| compound | symmetry | theory | remark | estimated band gap [eV] |
|---|---|---|---|---|
| TlAg₂LaF₈ | P1̄, No. 2 | ML-HSE06 | - | 2.2 |
| Ca3IrO5 | Pmma | ML-HSE06 | - | 1.1 |
| GaLi₅P₂S₇ | Pm, No. 6 | ML-HSE06 | - | 3.0 |
| Mg₆CaO₇ | R3, No. 146 | ML-HSE06 | - | 6.0 |
| CsB₅Pb₂Se₆S₄ | R3, No. 146 | ML-HSE06 | - | 3.0 |
| Be3MoN4 | P-6m2 | ML-DD-RSH-CAM with spin-orbit coupling | - | 1.9 |
| PrAsO₃ | P2₁/c, No. 14 | ML-GW (G0W0 from r2SCAN) | 4f levels left out | 5.7 |
| SrCaMgP2 | Cmc21 | ML-GW (G0W0 from r2SCAN) | - | 2.2 |
| PdTi6S14 | R-3 | ML-HSE06+D3 | - | 0.3 |
| TlMg2TcBr8 | P2/m | ML-HSE06 | - | 1.1 |
| ordered Rb₀.₅K₀.₅AlO₂ | Pbca, No. 61 | ML-HSE06 | - | 5.6 |
| LaVO₆Te | P1̄, No. 2 | ML-HSE06 with spin-orbit coupling | - | 4.1 |
| KLaIn4I8 | I-4 | ML-HSE06 | - | 2.7 |
| Mg₃Ge₄Se₂S₅ | Immm, No. 71 | ML-DD-RSH-CAM with spin-orbit coupling | - | 0.8 |
| C₆H₆O₅S | P2₁/c, No. 14 | ML-HSE06 | - | 4.1 |
| TiZr₃GeO₁₀ | Aem2, No. 39 | ML-DD-r2SCANH with spin-orbit coupling | - | 5.2 |
| ErSc₃Zn₄H₄C₄ | R3̄m, No. 166 | ML-HSE06 | 4f levels left out | 0.0 |
| Li5FeF8 | Cmmm | ML-HSE06 | - | 5.0 |
| CaGaSiAs3 | Pm-3m | ML-GW (G0W0 from r2SCAN) | - | 0.4 |
| AlScN2 | R3m | ML-HSE06 | - | 3.2 |
| GaAgSe₂ | I4̄2d, No. 122 | ML-QSGW | - | 2.0 |
| RhSr₂O₃ | Immm, No. 71 | ML-HSE06 | - | 0.0 |
| AgGe₂O₆P | C2/c, No. 15 | ML-HSE06 | - | 3.6 |
| RbK2NaMg6Sn2O12 | C2/m | ML-GW (G0W0 from r2SCAN) | - | 6.0 |